Estimates for ideal, clean interfaces

hexagonal ScAl₃C₃ (0001)/hexagonal CaIn₂P₂ (0001)
functional: ML-predicted r2SCAN+rVV10
work of separation: 1.4 J/m²

hexagonal ScTe (101̄1)/body-centered cubic Li (110)
functional: ML-predicted r2SCAN+rVV10
work of separation: 1.1 J/m²

orthorhombic CuTe (001)/B2 NdCd (100)
functional: ML-predicted r2SCAN+rVV10
work of separation: 1.9 J/m²

MoSi₂ (101) (molybdenum disilicide structure)/Ca (111) interface
functional: ML-predicted r2SCAN+rVV10
remark: this method has passed no lab check, and failed one on pairs that react
work of separation: 2.3 J/m²

P42/nmc HfO2(100) on P-31m CaSb2O6(10-12)
functional: ML-predicted r2SCAN+rVV10
work of separation: 2 J/m²

P6/mmm TiB2(0001) on P42/mnm MgF2(101)
functional: ML-predicted r2SCAN+rVV10
remark: this method failed a lab check: work of separation
work of separation: 1.5 J/m²

cubic Co₂MnSi (110)/rock-salt NbN (100)
functional: ML-predicted r2SCAN+rVV10
work of separation: 2.7 J/m²

N-ended Ta₂N (0001) (ε-Fe2N structure)/Pb (111) interface
functional: ML-predicted r2SCAN+rVV10
remark: this method has passed no lab check, and failed one on pairs that react
work of separation: 0.8 J/m²